Calculated results with some random noise added

β-Ga2O3, hafnium substituting for gallium next to titanium at a gallium site
functional: approximate HSE06
binding energy (positive if they attract) (Hf_Ga(+1) + Ti_Ga(+1) → Hf_Ga–Ti_Ga(+2)): -0.81 eV

monoclinic HfO2 [P21/c], F_O substitution paired with tin on the hafnium site
functional: approximate HSE06
binding energy of the complex formed via F_O(+1) + Sn_Hf(-2) → F_O–Sn_Hf(-1): 0.8 eV

4H-SiC [P63mc], complex of Be occupying one Si site and Be on the Si sublattice at nearest-neighbour separation
functional: approximate HSE06
remark: Be_Si–Be_Si(-4) may not be converged; Be_Si–Be_Si can rearrange into a lower defect
energy lowering upon pairing, Be_Si(-2) + Be_Si(-2) → Be_Si–Be_Si(-4): -2.12 eV

wurtzite AlN [P63mc], 1NN complex of S at a site normally held by N with the Al vacancy
functional: approximate HSE06
remark: S_N–v_Al can rearrange into a lower defect; v_Al can rearrange into a lower defect
binding energy with pair and constituents neutral: 5.44 eV

theta-Al2O3, complex of interstitial H and an interstitial H atom at nearest-neighbour separation
functional: approximate HSE06
binding energy for H_i(+1) + H_i(+1) → H_i–H_i(+2): -0.41 eV

cuprite Cu2O, substitutional Cl on the O site paired with a single Cl atom replacing O at nearest-neighbour distance
functional: approximate HSE06
remark: the host may rearrange around Cl_O(-1)
fixed-charge binding energy (q = 0): 1.34 eV

monoclinic ZrO2 [P21/c], nearest-neighbour configuration of substitutional Y on the Zr site and C substituting for O
functional: approximate HSE06
binding energy (attraction positive) for C_O(+3) + Y_Zr(-1) → C_O–Y_Zr(+2): 1.03 eV

cubic Sc2O3 [Ia-3], Mg substituting for Sc and the F-on-O substitution side by side
functional: approximate HSE06
remark: a level of F_O–Mg_Sc(-2) may be missing
defect-pair binding energy for F_O(-1) + Mg_Sc(-1) → F_O–Mg_Sc(-2): -0.08 eV